Estimated by a model fitted to DFT

Within surrogate HSE06, the Cl_i-N_i complex in bixbyite In2O3 is found to have a complex binding energy, Cl_i(+1) + N_i(+1) → Cl_i–N_i(+2) of 0.09 eV.
Within estimated HSE06, the Na_i defect directly beside the Li_i defect in α-quartz SiO2 is found to have a defect-pair binding energy for Li_i(-1) + Na_i(+1) → Li_i–Na_i(0) of 2.18 eV.
Within ML-HSE06, a vacancy on the C sublattice as a nearest neighbour of the Li_i defect in 3C-SiC (F-43m) is found to have a neutral complex dissociation energy of 1.36 eV.
Within surrogate HSE06, a single Nb atom replacing W next to Se at a site normally held by S in bulk 2H-WS2 is found to have a binding energy (positive if they attract) (between neutral defects) of -0.06 eV.
A complex of As replacing an O atom and interstitial F in monoclinic ZrO2 was studied in ML-HSE06 (remark: shallow levels aren't counted), where its +2/+1 level relative to the VBM equals 2.46 eV.
Within ML-predicted HSE06, a nearest-neighbor pair of Zn in place of one Sr atom and Hf in place of one Sr atom in antiferrodistortive SrTiO3 (remark: shallow levels aren't counted) is found to have a thermodynamic charge transition level (+3/+2) from the valence band of 0.29 eV.
Within surrogate r2SCAN, the +1 state of interstitial Sb in germanium is found to have a migration barrier of 1.05 eV.
Within surrogate HSE06, a nearest-neighbor pair of a Cu atom at an interstitial site and Be in place of one Hf atom in monoclinic HfO2 is found to have a charge-conserving binding energy for Be_Hf(-2) + Cu_i(-1) → Be_Hf–Cu_i(-3) of 0.76 eV.
Co_int in the +2 charge state in rhombohedral LiTaO3 was studied in surrogate HSE06, where its migration energy equals 1.9 eV.
Substitutional Mn on the Al site as a nearest neighbour of one Na atom in place of a host Al atom in wurtzite AlN was studied in surrogate HSE06, where its binding energy of the -3 complex equals -1.03 eV.
Within surrogate HSE06, a complex of Sn at a site normally held by Si and a single Ca atom replacing Si at nearest-neighbour separation in β-Si3N4 is found to have a binding energy (positive if they attract) (between neutral defects) of 0.37 eV.
Within ML-HSE06, Ge on C's site next to In on C's site in diamond (C) (remark: shallow levels aren't counted) is found to have a thermodynamic +1/0 level above the valence band of 2.29 eV.
The Zr_Zn substitutional defect in the first coordination shell of a single Zr atom replacing Zn in zinc-blende ZnTe was studied in estimated HSE06, where its binding energy (positive if they attract) (between neutral defects) equals 0.43 eV.
The Fe-on-Zn substitution adjacent to the V_Zn defect in wurtzite ZnO was studied in ML-HSE06 (remark: shallow levels aren't counted), where its ε(0/-1) above the valence band maximum equals 1.05 eV.
Si at a site normally held by In and substitutional Ge on the Ga site on neighbouring sites in InGaZnO4 (P2/m) (an ordered alloy) was studied in ML-HSE06, where its neutral complex dissociation energy equals -0.25 eV.
Cu substituting for Al paired with Re substituting for Al in rhombohedral LaAlO3 was studied in surrogate HSE06, where its binding energy for Cu_Al(-1) + Re_Al(+3) → Cu_Al–Re_Al(+2) equals 0.72 eV.